ML estimates for possibly hypothetical materials (not first-principles results):

At the ML-DFT-r2SCAN level, B12 Ba1 H12 (P31c, #159) shows an absolute value of the hydrostatic piezoelectric charge coefficient of 0.25 pC/N.
According to ML-PBEsol+U, layered perovskite Ca3Ti2O7 has an absolute value of the hydrostatic piezoelectric charge coefficient of 12.76 pC/N.
At the ML-DFT-r2SCAN level, ZnSrS2 (R3m) shows an absolute value of the hydrostatic piezoelectric charge coefficient of 1.73 pC/N.
At the ML-r2SCAN+U and PBEsol+U level, Cr1 O7 Te3 V1 (I4mm, #107) shows an absolute value of the hydrostatic piezoelectric charge coefficient of 21.06 pC/N.
At the ML-DFT-r2SCAN level, ordered Zn0.5Cd0.5S (Cm, #8) shows an absolute value of the hydrostatic piezoelectric charge coefficient of 0.25 pC/N.
At the ML-DFT-r2SCAN level, In1 Pt2 Sb1 Ta2 (I-42d, #122) shows an absolute value of the hydrostatic piezoelectric charge coefficient of 0.00 pC/N.
According to ML-r2SCAN and HSE06, Sr2GdCu2FeO7 (Ima2) has an absolute value of the hydrostatic piezoelectric charge coefficient of 0.45 pC/N.
At the ML-r2SCAN+rVV10 and r2SCAN level, Ge6Te3As4 (I-4) shows an absolute value of the hydrostatic piezoelectric charge coefficient of 0.58 pC/N.
According to ML-r2SCAN+U and HSE06, VTi4O8 (P1) has an absolute value of the hydrostatic piezoelectric charge coefficient of 2.28 pC/N.
According to ML-DFT-r2SCAN, Cd1 S4 Sr2 Zn1 (P-421c, #114) has an absolute value of the hydrostatic piezoelectric charge coefficient of 0.78 pC/N.
According to ML-r2SCAN and HSE06, Sr2LaCo2CrO7 (Ima2) has an absolute value of the hydrostatic piezoelectric charge coefficient of 0.72 pC/N.
According to ML-r2SCAN+rVV10 and r2SCAN, Sb3PS6 (Pmc21) has an absolute value of the hydrostatic piezoelectric charge coefficient of 5.88 pC/N.
According to ML-r2SCAN+rVV10 and r2SCAN, Cl2 Sr1 (P-62m, #189) has an absolute value of the hydrostatic piezoelectric charge coefficient of 0.00 pC/N.
At the ML-r2SCAN+U and HSE06 level, Be3Mn4Ti3O12Se (P-43n) shows an absolute value of the hydrostatic piezoelectric charge coefficient of 0.00 pC/N.
At the ML-r2SCAN and HSE06 level, Al1 Mg1 S7 Y3 (P63, #173) shows an absolute value of the hydrostatic piezoelectric charge coefficient of 6.41 pC/N.
According to ML-DFT-r2SCAN, La1 Mo1 N3 (R3c, #161) has an absolute value of the hydrostatic piezoelectric charge coefficient of 21.19 pC/N.
At the ML-r2SCAN+rVV10 and r2SCAN level, Al2 As3 Ga2 P1 (I222, #23) shows an absolute value of the hydrostatic piezoelectric charge coefficient of 0.03 pC/N.
At the ML-r2SCAN+rVV10 and r2SCAN level, NbWBr2 (C2) shows an absolute value of the hydrostatic piezoelectric charge coefficient of 4.26 pC/N.
According to ML-DFT-r2SCAN, Ag4 Al2 Ga1 In1 S8 (I-42m, #121) has an absolute value of the hydrostatic piezoelectric charge coefficient of 0.00 pC/N.
According to ML-r2SCAN+rVV10 and r2SCAN, Bi4 O3 S3 (Pmc21, #26) has an absolute value of the hydrostatic piezoelectric charge coefficient of 11.02 pC/N.
At the ML-r2SCAN and HSE06 level, Fe1 Ni1 O6 Se2 (Pmn21, #31) shows an absolute value of the hydrostatic piezoelectric charge coefficient of 2.43 pC/N.
At the ML-DFT-r2SCAN level, ordered Cd0.5Zn0.5O (I-42d, #122) shows an absolute value of the hydrostatic piezoelectric charge coefficient of 0.00 pC/N.
According to ML-DFT-r2SCAN, ordered Mg0.5Cd0.5O (Pna21, #33) has an absolute value of the hydrostatic piezoelectric charge coefficient of 1.89 pC/N.
At the ML-r2SCAN+U level, Li2 Ni1 O2 (Cmc21, #36) shows an absolute value of the hydrostatic piezoelectric charge coefficient of 0.98 pC/N.